Estimated by a model fitted to DFT

Formula, Space group, Case, Theory, Remark, Result
m-HfO₂, -, B–Re complex (B_Hf–Re_Hf), ML-HSE06 hybrid DFT, shallow levels aren't counted, transition level above valence band (+3/+2) 0.3 eV
ordered Hf₀.₅Zr₀.₅O₂, #7, "F–S complex (F_O–S_O), ordered alloy phase", estimated HSE06 hybrid DFT, shallow levels aren't counted, transition level above valence band (-1/-3) 5.47 eV
wurtzite AlN, #186, Sn–Li complex (Sn_Al–Liᵢ), ML-predicted HSE06 hybrid DFT, shallow levels aren't counted, transition level above valence band (0/-1) 5.42 eV
4H-CSi, -, As–Na complex (As_C–Na_Si), ML-HSE06 hybrid DFT, shallow levels aren't counted, transition level above valence band (+1/0) 0.53 eV